| Crystal | Functional | Remark | E_form [eV atom⁻¹] |
|---|---|---|---|
| amorphous Ga25Sb23Te52 | ML-r2SCAN+D3 | a learned potential made the glass | -0.16 |